Estimates for ideal, clean interfaces

P-3m1 SrMg2As2(0001) on Fdd2 Sr3As4(010) by ML-r²SCAN+rVV10 => work of separation per unit area 0.7 J/m^2
trigonal PdTe2(0001) on cubic Ta(100) by ML-r²SCAN+rVV10 => work of separation per unit area 2.9 J/m^2